| Compound | Symmetry | Case | Method | Remark | Result |
|---|---|---|---|---|---|
| La12NbSb3P4O4 | R-3m | - | ML-HSE | - | formation energy from the elements -1.91 eV per atom |
| AgYTe$_{2}$(101)/monoclinic ZrO$_{2}$(11$\bar{1}$) | - | - | ML-r2SCAN+rVV10 | this method failed a lab check | work per unit area to separate the interface into two free surfaces 0.80 J/m² |
| K4Si3O8 | R-3m | (0001) surface | ML-r²SCAN | - | ionization potential 4.12 eV |
| BaSr$_{2}$GaO$_{4}$F | I4/mcm | H interstitial defect (H$_\text{i}$), growth conditions giving the lowest defect formation energy | ML-r2SCAN with HSE06 band edges | further charges may be stable | defect formation energy E^f for a mid-gap Fermi level 1.05 eV |
| SmRh5Se4 | Immm | (001) surface | ML-r²SCAN | - | electron work function 3.92 eV |
| amorphous HfO$_{2}$ covered by Mo$_{3}$Ir, with 2 O/nm² at the interface | - | - | ML-r²SCAN | a learned potential made the glass; this method failed a lab check | EWF 4.23 eV |
| LaYO$_{3}$(110)/MgWO$_{4}$(010) interface | - | - | ML-r2SCAN+rVV10 with HSE06 band edges | - | hole barrier from LaYO$_{3}$ into MgWO$_{4}$ 1.34 eV |
| FeSbS | Pbca | - | ML-r²SCAN | - | static ε$_{r}$ 33.2 |
| InAs/In$_{0.375}$Ga$_{0.625}$As$_{0.8125}$Sb$_{0.1875}$ interface, (001) orientation, at the in-plane lattice constant of GaSb | - | - | ML-HSE06 with spin–orbit coupling | this method failed a lab check | electron barrier from InAs into In$_{0.375}$Ga$_{0.625}$As$_{0.8125}$Sb$_{0.1875}$ 0.13 eV |
| Rb$_{2}$Sn(BrO$_{3}$)$_{6}$ | R$\bar{3}$ | - | ML-r²SCAN | - | electron effective mass m* 1.39 m_0 |
| Pb5GeBr12 | C2/m | - | ML-r2SCAN+rVV10 | - | bulk modulus 16.5 GPa |
| NbMo$_{2}$Si$_{4}$ | Immm | - | ML-r²SCAN | - | estimated E$_{gap}$ 0.00 eV |
| BaSrZn | P4/nmm | (110) facet | ML-r2SCAN+rVV10 | - | electron work function 2.60 eV |
| PbBi$_{4}$S$_{7}$ | C2/m | (001) facet | ML-r²SCAN | - | surface energy per unit area 0.19 J/m² |
| Na$_{0.45}$Si$_{0.36}$Sr$_{0.19}$O$_{1.135}$ glass | - | - | ML-r2SCAN+rVV10 | a learned potential made the glass | formation energy -2.78 eV per atom |
| Sr$_{4}$Ho$_{6}$Bi$_{6}$As$_{3}$P$_{3}$ | R$\bar{3}$m | - | ML-r2SCAN+rVV10 | - | modulus of elasticity in shear 32.1 GPa |
| P21 HfZrO4(001) [ferroelectric hafnia (100)] on P21/c Ag2SiS3(10-1) | - | - | ML-r2SCAN+rVV10 | this method failed a lab check | work per unit area to separate the interface into two free surfaces 0.62 J/m² |
| TaNi2 on GaSb(110) | - | - | ML-r²SCAN | - | interfacial energy 0.83 J/m² |
| Ca$_{2}$InAlO$_{5}$ | P6$_{3}$/mmc | interstitial Ca (Ca$_\text{i}$) diffusion, ion charge: 2, path: the easiest | ML-r2SCAN on a learned potential's paths | - | diffusion energy barrier 0.56 eV |
| Al$_{29}$B$_{27}$Co$_{44}$ glass | - | - | ML-r²SCAN | a learned potential made the glass | mass per unit volume 6.04 g/cm3 |
| CaLa$_{5}$Zn$_{6}$ | Cmmm | - | ML-r²SCAN | - | bulk modulus 46.2 GPa |
| Sr$_{2}$Ir$_{2}$Ga | C2/c | (11$\bar{1}$) facet | ML-RPBE | - | DFT-RPBE adsorption energy E$_{ads}$ of H -0.74 eV |
| Eu$_{2}$Co$_{17}$ | R$\bar{3}$m | (01$\bar{1}$8) facet | ML-RPBE | - | electron work function 3.71 eV |
| Ti$_{4}$SnN$_{3}$ | R$\bar{3}$m | (01$\bar{1}$8) facet | ML-r²SCAN | - | electron work function 3.21 eV |
| Al$_{0.34}$In$_{0.34}$Zr$_{0.2}$Si$_{0.12}$O$_{1.66}$ glass | - | - | ML-r2SCAN with HSE06's shift | a learned potential made the glass; this method failed a lab check | estimated optical gap E$_{opt}$ from Tauc extrapolation 4.10 eV |
| Au$_{2}$IrO$_{3}$ | Pmn2$_{1}$ | - | ML-r²SCAN | - | bare plasma frequency ω$_{pl}$ 2.36 eV |
| Ag2WS4 | I4/mmm | - | ML-HSE | - | high-frequency dielectric constant 6.70 |
| monolayer SnSe2 on Al(111) | - | - | ML-r2SCAN+rVV10 with HSE06 band edges | this method failed a lab check | electron Schottky barrier 0.43 eV |
| Al$_{0.53}$Si$_{0.47}$O$_{x}$N$_{y}$ glass (N/(N+O) = 0.4) | - | - | ML-r2SCAN+rVV10 | a learned potential made the glass | Young's modulus (Y) 171 GPa |
| Ge$_{4}$Se$_{25}$Si$_{23}$Te$_{48}$ glass | - | - | ML-r2SCAN+rVV10 | a learned potential made the glass | Young's modulus (Y) 14.6 GPa |
| K$_{10}$TePd$_{2}$Au$_{2}$O$_{3}$ | P2$_{1}$2$_{1}$2 | (001) facet, from the bulk band edges | ML-HSE | - | ionization potential 2.35 eV |
| C13H15N3S | Cc | - | ML-r2SCAN+rVV10 | - | effective mass of a hole (m*$_{h}$) 10.4 m_0 |